Approximate values from a learned model for real and hypothetical materials.

We ran ML-r2SCAN+rVV10 on a-SiO$_2$–P$_2$O$_5$–Bi$_2$O$_3$ (64.9 mol% SiO$_2$, 20.3 mol% P$_2$O$_5$, 14.9 mol% Bi$_2$O$_3$) (remark: a learned potential made the glass) and found that its volumetric mass density is 3.82 g/cm^3.
When a-In$_2$O$_3$–HfO$_2$–WO$_3$ (77 mol% In$_2$O$_3$, 14.2 mol% HfO$_2$, 8.8 mol% WO$_3$) is calculated with ML-r2SCAN+rVV10 (remark: a learned potential made the glass), the volumetric mass density is 7.17 g/cm^3.
We ran ML-r2SCAN+rVV10 on amorphous Ge42As22Se36 (remark: a learned potential made the glass) and found that its volumetric mass density is 4.80 g/cm^3.
We ran ML-r²SCAN on Fe$_{80}$B$_{16}$C$_4$ metallic glass (at.%) (remark: a learned potential made the glass) and found that its volumetric mass density is 7.36 g/cm^3.
When amorphous In$_2$O$_3$-doped Ga$_2$O$_3$ (13 mol% In$_2$O$_3$) is calculated with ML-r2SCAN+rVV10 (remark: a learned potential made the glass), the volumetric mass density is 5.50 g/cm^3.
When amorphous In49Si21Ga19Al11 oxide is calculated with ML-r2SCAN+rVV10 (remark: a learned potential made the glass), the volumetric mass density is 5.23 g/cm^3.
When amorphous silicon boron lanthanum oxynitride (Si0.84B0.1La0.06O0.591N0.886) is calculated with ML-r2SCAN+rVV10 (remark: a learned potential made the glass), the volumetric mass density is 3.01 g/cm^3.
When Fe$_{60}$Zr$_{11}$V$_3$B$_{26}$ metallic glass (at.%) is calculated with ML-r²SCAN (remark: a learned potential made the glass), the volumetric mass density is 7.04 g/cm^3.
When Co$_{53}$Fe$_{36}$W$_{11}$ metallic glass (at.%) is calculated with ML-r²SCAN (remark: a learned potential made the glass), the volumetric mass density is 10.03 g/cm^3.
We ran ML-r2SCAN+rVV10 on amorphous Al41Zn38Ga21 oxide (remark: a learned potential made the glass) and found that its volumetric mass density is 4.34 g/cm^3.
We ran ML-r2SCAN+rVV10 on a-Sr$_{0.46}$Si$_{0.41}$B$_{0.13}$O$_{1.19}$N$_{0.19}$ (remark: a learned potential made the glass) and found that its volumetric mass density is 3.57 g/cm^3.
When a-As$_{21}$Te$_{61}$Se$_{18}$ (at.%) is calculated with ML-r2SCAN+rVV10 (remark: a learned potential made the glass), the volumetric mass density is 5.34 g/cm^3.
We ran ML-r2SCAN+rVV10 on a-Si$_{0.67}$Ca$_{0.33}$O$_{1.43}$N$_{0.16}$ (remark: a learned potential made the glass) and found that its volumetric mass density is 2.69 g/cm^3.
We ran ML-r2SCAN+rVV10 on a-Si$_{27}$Sb$_{20}$Se$_{53}$ (at.%) (remark: a learned potential made the glass) and found that its volumetric mass density is 3.94 g/cm^3.
We ran ML-r2SCAN+rVV10 on a-TiO$_2$–TeO$_2$–Nb$_2$O$_5$–Ta$_2$O$_5$ (62.6 mol% TiO$_2$, 25.7 mol% TeO$_2$, 8.9 mol% Nb$_2$O$_5$, 2.8 mol% Ta$_2$O$_5$) (remark: a learned potential made the glass) and found that its volumetric mass density is 4.68 g/cm^3.
When a-Zn$_{55}$Nb$_{11}$Si$_{11}$S$_{23}$ (at.%) is calculated with ML-r2SCAN+rVV10 (remark: a learned potential made the glass), the volumetric mass density is 5.30 g/cm^3.
When a-Ta$_2$O$_5$–TiO$_2$–La$_2$O$_3$ (30.7 mol% Ta$_2$O$_5$, 54 mol% TiO$_2$, 15.3 mol% La$_2$O$_3$) is calculated with ML-r2SCAN+rVV10 (remark: a learned potential made the glass), the volumetric mass density is 6.32 g/cm^3.
When a-Al$_2$O$_3$–SiO$_2$–CaO–K$_2$O (23.8 mol% Al$_2$O$_3$, 32.7 mol% SiO$_2$, 31.3 mol% CaO, 12.2 mol% K$_2$O) is calculated with ML-r2SCAN+rVV10 (remark: a learned potential made the glass), the volumetric mass density is 2.63 g/cm^3.
When amorphous Si54P18Zn17Al11 oxide is calculated with ML-r2SCAN+rVV10 (remark: a learned potential made the glass), the volumetric mass density is 2.63 g/cm^3.
We ran ML-r2SCAN+rVV10 on amorphous Al49B31Si20 oxide (remark: a learned potential made the glass) and found that its volumetric mass density is 2.51 g/cm^3.
We ran ML-r²SCAN on a-Zr$_{72}$C$_9$Se$_{19}$ (at.%) (remark: a learned potential made the glass) and found that its volumetric mass density is 6.35 g/cm^3.
When a-As$_{21}$Te$_{32}$Se$_{47}$ (at.%) is calculated with ML-r2SCAN+rVV10 (remark: a learned potential made the glass), the volumetric mass density is 4.90 g/cm^3.
When a-Al$_2$O$_3$–TiO$_2$–B$_2$O$_3$–ZnO (42.5 mol% Al$_2$O$_3$, 37.3 mol% TiO$_2$, 6.7 mol% B$_2$O$_3$, 13.4 mol% ZnO) is calculated with ML-r2SCAN+rVV10 (remark: a learned potential made the glass), the volumetric mass density is 3.45 g/cm^3.
We ran ML-r2SCAN+rVV10 on a-Al$_2$O$_3$–HfO$_2$–ZrO$_2$ (27.4 mol% Al$_2$O$_3$, 51 mol% HfO$_2$, 21.7 mol% ZrO$_2$) (remark: a learned potential made the glass) and found that its volumetric mass density is 6.51 g/cm^3.
When a-TiO$_2$–La$_2$O$_3$–Bi$_2$O$_3$–Nb$_2$O$_5$ (59.2 mol% TiO$_2$, 21.8 mol% La$_2$O$_3$, 14.8 mol% Bi$_2$O$_3$, 4.2 mol% Nb$_2$O$_5$) is calculated with ML-r2SCAN+rVV10 (remark: a learned potential made the glass), the volumetric mass density is 5.98 g/cm^3.
When a-Ge$_{10}$Si$_{14}$Te$_{76}$ (at.%) is calculated with ML-r2SCAN+rVV10 (remark: a learned potential made the glass), the volumetric mass density is 5.04 g/cm^3.
We ran ML-r2SCAN+rVV10 on a-TeO$_2$–PbO–TiO$_2$ (74 mol% TeO$_2$, 19 mol% PbO, 7 mol% TiO$_2$) (remark: a learned potential made the glass) and found that its volumetric mass density is 6.03 g/cm^3.
When Zr$_{53}$Ti$_{47}$ metallic glass (at.%) is calculated with ML-r²SCAN (remark: a learned potential made the glass), the volumetric mass density is 5.75 g/cm^3.
When a-SiO$_2$-ZrO$_2$-TiO$_2$ (molar ratio 63:19:18) is calculated with ML-r2SCAN+rVV10 (remark: a learned potential made the glass), the volumetric mass density is 2.96 g/cm^3.
We ran ML-r2SCAN+rVV10 on a-Ge$_{11}$Si$_{27}$Se$_{52}$S$_{10}$ (at.%) (remark: a learned potential made the glass) and found that its volumetric mass density is 3.36 g/cm^3.
We ran ML-r²SCAN on Ni$_{40}$Zr$_{14}$Fe$_{11}$B$_{35}$ metallic glass (at.%) (remark: a learned potential made the glass) and found that its volumetric mass density is 7.33 g/cm^3.
We ran ML-r2SCAN+rVV10 on amorphous Bi81B19 oxide (remark: a learned potential made the glass) and found that its volumetric mass density is 7.85 g/cm^3.